Machine-learning estimates (not simulated directly)

- barium cerium phosphide (BaCeP2) [R-3m, no. 166], V_Ba: ML-r²SCAN with HSE06 band edges (remark: further charges may be stable) acceptor ionization energy (0/-) 0.2 eV
- Zn(0001)/single-layer TiS3 junction: ML-r²SCAN+rVV10 with HSE06 band edges (remark: this method failed a lab check) n-type barrier height 0.2 eV
- Si(110)–VGe2 interface, with interfacial Be: ML-r²SCAN interface energy 1.0 J m-2
- Ba-Sr-Zn compound BaSr3Zn [Pm-3m, no. 221], neutral V_Sr, Sr-rich: ML-r²SCAN ΔE_f 0.9 eV
- amorphous SiO2/HfO2 interface modified by an oxide layer of 75 at.% Ti and 25 at.% Ce on a cation basis: ML-r²SCAN (remark: a learned potential made the glass; this method failed a lab check; the HfO2 is largely crystalline) gate threshold voltage shift -0.30 V
- HfN(100)/single-layer BiOBr junction: ML-r²SCAN+rVV10 unrelaxed interfacial cleavage energy 1.0 J m-2
- Ti4C3P [P63/mmc]: ML-LDA formation energy -1.1 eV/atom
- fcc Cu(110)/tetragonal Ba2SnO4(001) interface: ML-r²SCAN+rVV10 with HSE06 band edges (remark: this method failed a lab check) n-type barrier height 1.1 eV
- a-Hf0.6La0.4O1.8 on top of InGaP2: ML-r²SCAN with hybrid band edges (remark: a learned potential made the glass; this method failed a lab check) conduction band offset of the insulator with respect to the semiconductor 2.0 eV
- KRb4SiTeSe7 [P-1, no. 2]: ML-HSE estimated bandgap 1.6 eV
- amorphous HfO2-SiO2-SrO (22 mol% SiO2 and 18 mol% SrO, balance HfO2): ML-r²SCAN+rVV10 (remark: a learned potential made the glass) density 6.9 g/cm3
- Ba3CuP8O16 [R-3, no. 148]: ML-HSE clamped-ion dielectric permittivity ε(∞) 3.1
- Re(0001) on Sc-ended ScB2(11−21) (aluminium diboride structure): ML-r²SCAN+rVV10 (remark: this method failed a lab check) ideal work of separation (W_sep) 3.0 J m-2
- TiV2MoO10 [P4/n]: ML-r²SCAN B_0 34 GPa
- a-HfO2 with a CoPt overlayer, with 4.5 interfacial O atoms per nm²: ML-r²SCAN (remark: a learned potential made the glass; this method failed a lab check) Φ_m,eff 5.5 eV
- Ba(110)/NaF(110) interface: ML-r²SCAN+rVV10 (remark: this method failed a lab check) ideal work of separation (W_sep) 0.6 J m-2